Estimates, from a fitted model

# ML-estimated volume per atom [Å³]; ML-estimated bulk modulus K [GPa]; ML-estimated Debye temperature θ_D [kelvin]; ML-estimated heat of formation [eV/atom]; ML-estimated modulus of elasticity [GPa]
Ta3H3N2Se: 11.68 80 300 -0.68 120
NdRhSn0.99Si0.01: 21.8 103 250 -0.90 100
SmB3H12: 11.00 19.0 320 -0.24 25
Ag4CaCl2O9Pr2: 15.26 74 260 -1.50 63
BiKOS: 23.4 36.8 200 -1.17 48
BaErTlCuO5: 13.91 114 320 -2.21 140
H3O5Li0.35Na0.65S: 10.52 27.1 380 -1.50 34
Mn6Ni21Sn2: 12.05 165 380 -0.19 200
Ca2InCoO5: 13.04 125 400 -2.34 130
RbAgCdO2: 19.18 48.4 200 -1.00 48
EuYbIn: 33.6 28.6 160 -0.50 45
Rb2NaYbF6 [No. 225]: 16.88 42.6 290 -3.56 63
SrFeSeO [No. 62]: 20.4 62 280 -1.86 75
TmNaF4: 12.59 75 360 -3.99 80
Rb2HgCl4: 32.6 13.5 110 -1.64 12
Mn3SnH6C3NO: 11.37 36.4 330 -0.30 52
MoPdAl3: 15.01 148 450 -0.54 220
SrBr2O6: 16.37 31.9 260 -0.82 42
SrHgSiO4: 14.03 99 330 -2.51 100
RbPCl6: 27.8 10.3 160 -1.14 13
Hg3Te2ICl [No. 5]: 32.2 21.2 110 -0.40 24
BaPr2MnSe5 [No. 140]: 26.7 51 210 -1.90 68
Rb3HgN5Te11: 29.5 21.4 150 -0.02 29
BaGa2C2: 17.28 85 400 -0.12 140
Eu2PbAu2 [No. 127]: 26.5 54 150 -0.74 57
Be2Se7Cl6: 27.2 11.6 150 -0.68 15
B10H3IBr2N2Cl2: 16.74 19.1 260 -0.46 29
MgMn3Se4O12: 13.81 61 370 -1.58 76
SrLi4P6O18: 11.86 54 490 -2.68 77
BaLi2Yb6SiS13: 21.6 62 270 -1.99 76
Ni2TmReO6: 10.78 176 420 -2.11 200
Rb3Li24V5O26 [No. 2]: 11.16 56 510 -2.36 80